Predictions of a model fitted to DFT for materials that may not exist

When monoclinic Fe2Al3Sn3 in No. 14 is calculated with ML-r²SCAN, the bulk modulus K is 78 GPa.

When monoclinic Cs2Ce2MgBeSe7 in No. 12 is calculated with ML-r2SCAN+rVV10, the bulk modulus K is 31.1 GPa.

When tetragonal IrFe6CoRhPt in No. 99 is calculated with ML-r²SCAN, the bulk modulus K is 207 GPa.

We ran ML-r²SCAN on KNbSe2 in P21/m and found that its bulk modulus K is 55 GPa.

We ran ML-r²SCAN on K2SrAl4Si4 in I4/mmm and found that its bulk modulus K is 34.5 GPa.

We ran ML-r²SCAN on trigonal Li2YCuP2 in No. 156 and found that its bulk modulus K is 81 GPa.

When monoclinic Cd2TeO5 in No. 14 is calculated with ML-r²SCAN, the bulk modulus K is 126 GPa.

When tetragonal NiPd2Pt2 in No. 123 is calculated with ML-r²SCAN, the bulk modulus K is 215 GPa.

When orthorhombic Mo2N (dimolybdenum nitride) in No. 59 is calculated with ML-r²SCAN, the bulk modulus K is 319 GPa.

We ran ML-GGA-PBEsol on orthorhombic ZrFeMg in No. 62 and found that its bulk modulus K is 95 GPa.

When Cd2VO3(PO4) in Cm is calculated with ML-r²SCAN, the bulk modulus K is 98 GPa.

When rhombohedral Sb4Te2Se in No. 166 is calculated with ML-r²SCAN, the bulk modulus K is 26.4 GPa.

We ran ML-r²SCAN on ScZrCu in C2/m and found that its bulk modulus K is 91 GPa.

When monoclinic Sr8AuIn2 in No. 12 is calculated with ML-r²SCAN, the bulk modulus K is 20.3 GPa.

We ran ML-r²SCAN on Ti2Pd5Au5 in C2/m and found that its bulk modulus K is 176 GPa.

When ScCu4Ga2 in P4/mmm is calculated with ML-r²SCAN, the bulk modulus K is 120 GPa.

We ran ML-r²SCAN on SrB4 in P4/mbm and found that its bulk modulus K is 140 GPa.

When cubic Ir16P9 in No. 225 is calculated with ML-GGA-PBEsol, the bulk modulus K is 281 GPa.

We ran ML-r²SCAN on rhombohedral Sc4RhPd2Ga in No. 166 and found that its bulk modulus K is 118 GPa.

We ran ML-r²SCAN on tetragonal Ca2CuAl4P2 in No. 139 and found that its bulk modulus K is 70 GPa.

When monoclinic Pt2ScS6 in No. 12 is calculated with ML-r2SCAN+rVV10, the bulk modulus K is 41.6 GPa.

When tetragonal Y5Pt2As in No. 140 is calculated with ML-r²SCAN, the bulk modulus K is 77 GPa.

When CrRu3 in Pm-3m is calculated with ML-r²SCAN, the bulk modulus K is 258 GPa.

We ran ML-r2SCAN+rVV10 on tetragonal CsGa3Th3Te3 in No. 79 and found that its bulk modulus K is 45.8 GPa.

When rhombohedral Co5Si9P in No. 160 is calculated with ML-r²SCAN, the bulk modulus K is 193 GPa.

We ran ML-r²SCAN on Zr12Ge5C8 in P-62m and found that its bulk modulus K is 170 GPa.

When Ca4NiAs in P2/m is calculated with ML-r2SCAN+rVV10, the bulk modulus K is 28.0 GPa.

We ran ML-r²SCAN on tetragonal ZnAl3Ca4 in No. 121 and found that its bulk modulus K is 37.6 GPa.

When orthorhombic Mg7Cu49Pd8 in No. 35 is calculated with ML-r²SCAN, the bulk modulus K is 141 GPa.

We ran ML-r²SCAN on monoclinic YNi2B2C (yttrium nickel borocarbide) in No. 10 and found that its bulk modulus K is 194 GPa.

We ran ML-r²SCAN on tetragonal Sc4CO2N in No. 139 and found that its bulk modulus K is 195 GPa.

We ran ML-r²SCAN on Ba3Ca2CdBe3Sb6 in P31m and found that its bulk modulus K is 42.8 GPa.